Estimates from a network trained on simulations for real and hypothetical materials (not simulated directly).

Q: What does ML-r2SCAN+rVV10 give for hexagonal ZnO(11-20) deposited on orthorhombic Bi2GeO5(100) (remark: this method failed a lab check)?
A: The work of separation is 2.02 J/m².